Estimates, from a fitted model

For each compound: ML-estimated volume per atom [Å³]; ML-estimated bulk modulus [GPa]; ML-estimated characteristic Debye temperature [K]; ML-estimated formation enthalpy [eV/atom]; ML-estimated indentation hardness [GPa]
W₃AlLiCl₄O₆ | 16.6 51 270 -2.0 5.7
RbTmZnTe₃ (rubidium thulium zinc telluride) | 34 22.5 160 -1.2 1.41
FeKGaSe3 | 27 24.2 190 -0.9 1.58
Ni₂GaEuCa₂O₇ | 11.9 133 430 -2.5 8.3
In₆Si₄O₁₇ | 11.9 150 490 -2.5 8.3
Er₂W₂Se₇ (erbium tungsten selenide) (Fd-3m) | 23 66 220 -1.1 3.26
GdNd₆PO₁₃ | 14.9 139 390 -3.7 7.2
CoLaTeO₆ | 12.9 136 410 -2.1 7.4
Yb₂K₂Sb₂S₉ | 25 30.4 200 -1.2 1.78
LaTlZnS₃ (lanthanum thallium zinc sulfide) | 25 36.9 210 -1.4 1.87
InZnSbS | 27 57 240 -0.46 2.70
CaCu(AsO4)F | 12.3 91 440 -2.2 5.4
Ga₂Rb₂As₂S₉ | 26 19.4 220 -0.75 1.56
Tl4TeN2O6 | 18.0 29.4 150 -0.58 1.36
Ba0.5Sr0.5Zr0.83Ti0.17O3 (Pm-3m) | 14.0 147 520 -3.6 9.1
Tb₃Mn₃Ga₂Sn intermetallic (P-62m) | 21 69 280 -0.53 4.57